Surrogate-model predictions

A nearest-neighbor pair of Ta on the Al site and a F atom occupying an O site in θ-Al2O3 was studied in ML-estimated HSE06, where its binding energy (positive if they attract) (Fermi level at the valence band's top) equals -1.15 eV.

Al occupying one Hf site next to the Be_Hf substitutional defect in baddeleyite-type HfO2 was studied in ML-predicted HSE06, where its neutral binding energy equals 1.5 eV.

Ga on As's site next to Ti on Ga's site in zinc-blende GaAs (F-43m) was studied in surrogate HSE06, where its E_B (neutral) equals 1.05 eV.

Within ML-estimated HSE06, the 1NN complex of Br occupying one Si site with As substituting for C in 3C-SiC (remark: shallow levels aren't counted) is found to have a ε(+4/+3) referenced to the valence band edge of 0.04 eV.

Within ML-estimated HSE06, the Ga_Sn-Cl_i complex in rutile SnO2 is found to have a binding energy at E_F = the valence band's top of 0.62 eV.

Within ML-estimated HSE06, Ba on Ga's site next to Sb on Ga's site in hexagonal GaN is found to have a pair binding energy (Ba_Ga(-1) + Sb_Ga(+2) → Ba_Ga–Sb_Ga(+1)) of 0.89 eV.

Within ML-estimated r2SCAN, the +2 state of S on interstitial sites in orthorhombic Si2N2O is found to have a migration barrier of 0.9 eV.

Within ML-HSE06, the 1NN complex of P on the In sublattice with Ca substituting for In in InGaZnO4 (P2/m) (an ordered alloy) is found to have a binding energy (positive if they attract) (between neutral defects) of 3.14 eV.